Values estimated by a neural network for possibly hypothetical materials:

ML-r2SCAN meta-GGA predicts that hexagonal Ba2HfMg6Zn3Ag (P-62m) has an E_form of -0.07 eV atom⁻¹.